Surrogate-model predictions

[estimated HSE06] 4H-SiC (space group P63mc), nearest-neighbour pair of the Cu_i defect and a single C vacancy: complex binding energy, v_C(0) + Cu_i(-1) → v_C–Cu_i(-1) = 3.33 eV
[estimated HSE06] θ-Al2O3, Cl_i interstitial next to an extra, interstitial Li atom (remark: shallow levels aren't counted): +1/0 level, VBM-referenced = 3.29 eV